Machine-learning estimates, not calculations

Within ML-predicted HSE06, a vacancy of O next to interstitial Be in theta-Al2O3 [C2/m] is found to have a binding energy for all-neutral constituents of 0.63 eV. Within ML-predicted HSE06, the first-neighbour pair formed by F at a site normally held by O and Te at a site normally held by O in monoclinic HfO2 [P21/c] is found to have a binding energy in the neutral charge state of 0.76 eV. Within ML-HSE06, Ru occupying one C site next to interstitial Na in diamond is found to have a binding energy, neutral complex from neutral partners of 3.19 eV. Within surrogate HSE06, a single Te atom replacing O and S occupying one O site on neighbouring sites in α-quartz SiO2 is found to have a fixed-charge binding energy for S_O(0) + Te_O(+1) → S_O–Te_O(+1) of 0.94 eV. Within ML-predicted HSE06, C on N's site next to Zr on Si's site in beta-Si3N4 is found to have a Fermi-level-dependent binding energy at mid-gap of -0.25 eV. Within ML-predicted HSE06, an extra, interstitial F atom beside a Cu atom at an interstitial site in wurtzite GaN is found to have a E_B (neutral) of 3.45 eV. A complex of a gallium atom occupying a zirconium site and an extra, interstitial iron atom in HfZrO4 [Pc] (an ordered alloy) was studied in surrogate HSE06, where its fixed-charge binding energy for Ga_Zr(-1) + Fe_i(-2) → Ga_Zr–Fe_i(-3) equals 0.51 eV. Within estimated HSE06, an extra Ni atom between lattice sites as a nearest neighbour of one Sn atom in place of a host Si atom in 4H-SiC is found to have an equilibrium binding energy at the valence band's top of 0.04 eV. Within ML-HSE06, Nb substituting for Zn paired with Zr substituting for Ga in InGaZnO4 [P2/m] (an ordered alloy) is found to have an association energy for Nb_Zn(+3) + Zr_Ga(+1) → Nb_Zn–Zr_Ga(+4) of -0.66 eV. Within ML-estimated HSE06, Be occupying one Hf site adjacent to a single Zn atom replacing Si in hafnon, HfSiO4 is found to have a charge-neutral pair binding energy of 1.6 eV. Substitutional Zr on the In site and the Ni_i defect side by side in ZB InP was studied in ML-HSE06, where its complex binding energy, Zr_In(+1) + Ni_i(+1) → Zr_In–Ni_i(+2) equals -0.28 eV. Within ML-predicted HSE06, substitutional Y on the Zn site as a nearest neighbour of a vacant Zn site in wurtzite ZnO [P63mc] is found to have a binding energy associated with Y_Zn(+1) + v_Zn(-2) → Y_Zn–v_Zn(-1) of 1.29 eV.